Compound & Symmetry & Case & Method & Formation energy E_f [eV] \\
\hline
Ba7CaAg4Sm4O24 & R3m, no. 160 & Va(O)^{×} defect, O-rich & ML-r2SCAN & 0.38 \\
Sr3TeO6 & R3 & neutral Sr vacancy, Sr-rich & ML-r2SCAN+U & 9.39 \\